Machine-learning estimates, not calculations

With surrogate r²SCAN+rVV10, we obtain for a film of Al(001) on β-silicon nitride-structured Si3N4(10−10) (remark: this method failed its lab check) a work of separation of 2.36 J/m².
With surrogate r²SCAN+rVV10, we obtain for TcP3(100)/K3OI(100) a work of separation of 0.74 J/m².
Calculations on LuRh2(100)/CaMnO3(010) with surrogate r²SCAN+rVV10 (remark: this method failed a lab check: work of separation) yield a work of separation of 3.85 J/m².
With surrogate r²SCAN+rVV10, we obtain for Hf5Si3(0001)/LiRhO2(0001) (remark: this method failed a lab check: work of separation) a work of separation of 2.3 J/m².